Machine-learning estimates, not calculations

ML-r2SCAN predicts that the interstitial Ru atom in charge state +1 in YOF (rhombohedral) has a rate-limiting migration barrier of 1.98 eV.
surrogate r2SCAN gives the Na_B-V_B pair, q = +1 in BAs (zinc-blende) a migration barrier of 3.53 eV.
ML-predicted HSE06 gives interstitially diffusing W, q = +4 in Y2O3 (bixbyite) a migration barrier of 2.14 eV.
ML-predicted HSE06 predicts that the interstitial B atom in charge state 0 in C (diamond-cubic) has a migration barrier of 1.6 eV.
ML-r2SCAN gives Nb migration by the interstitial mechanism in Si in Fd-3m (diamond-cubic, charge +3) a migration barrier of 1.58 eV.
estimated r2SCAN predicts that the interstitial Co atom carrying total charge +1 in HfO2 in P21/c (monoclinic) has a migration enthalpy of 2.95 eV.
ML-estimated HSE06 gives vacancy-assisted Zr on Ga sites (with V_Ga) in charge state -4 in zinc-blende GaSb a kinetic barrier to long-range diffusion of 2.14 eV.
surrogate HSE06 predicts that the interstitial Lu atom carrying total charge +1 in zinc-blende GaP has a migration enthalpy of 1.54 eV.
ML-predicted r2SCAN gives interstitial Ta atoms in the +3 charge state in bixbyite In2O3 a kinetic barrier to long-range diffusion of 1.81 eV.
ML-HSE06 predicts that the +3 state of diffusing Ta interstitials in zinc-blende CdTe has an energy barrier for diffusion (excluding formation) of 1.15 eV.
surrogate r2SCAN predicts that the P interstitial with charge +1 in wurtzite AlN has a migration energy of 1.16 eV.
ML-estimated r2SCAN gives the interstitial Mn atom in the +3 charge state in SiC (3C) a migration barrier of 3.23 eV.
estimated r2SCAN gives Cd_Ga–V_Ga pair carrying total charge -4 in β-Ga2O3 a long-range migration barrier of 2.04 eV.
ML-estimated r2SCAN gives antimony migration by the interstitial mechanism in BeO in P63mc (wurtzite, charge +1) a kinetic barrier to long-range diffusion of 1.68 eV.
ML-predicted r2SCAN gives Sb atom at an interstitial site with charge 0 in ZnTe (zinc-blende) a migration barrier of 0.58 eV.
surrogate HSE06 predicts that migration of interstitial Sb in CaF2 in Fm-3m (fluorite-type, charge -1) has a rate-limiting migration barrier of 0.71 eV.
ML-predicted r2SCAN predicts that Te_N with a neighbouring V_N with charge +4 in GaN (wurtzite) has a migration energy of 3.32 eV.
ML-predicted r2SCAN gives migration of interstitial Sr in Sc2O3 in Ia-3 (bixbyite, charge +2) a long-range migration barrier of 1.91 eV.
ML-predicted HSE06 predicts that Ge interstitial with charge +4 in ZrSiO4 in I41/amd (zircon-type) has a rate-limiting migration barrier of 1.16 eV.
estimated r2SCAN predicts that migration of interstitial cobalt in GeO2 in P3121 (α-quartz, charge +1) has a hopping barrier for long-range diffusion of 0.3 eV.
ML-predicted r2SCAN predicts that the +1 state of interstitial Sn in InGaAs2 in P-4m2 (ordered zinc-blende) has a migration barrier of 0.72 eV.
ML-estimated r2SCAN gives the interstitial Pd atom [+1] in Al2O3 in C2/m (θ-phase) a migration barrier of 0.36 eV.
estimated r2SCAN predicts that Ag_i [0] in HfZrO4 in Pc (ordered ferroelectric) has a migration enthalpy of 1.19 eV.
surrogate HSE06 predicts that Co atom at an interstitial site carrying total charge 0 in LaAlO3 (rhombohedral) has a migration barrier of 1.39 eV.